Calculated results with some random noise added

Within approximate HSE06, B on Si's site next to interstitial O in 4H-SiC (P63mc) (remark: B_Si–O_i(+1) can rearrange into a lower defect; B_Si–O_i can rearrange into a lower defect) is found to have a binding energy (positive if they attract) (B_Si(0) + O_i(+1) → B_Si–O_i(+1)) of 2.63 eV.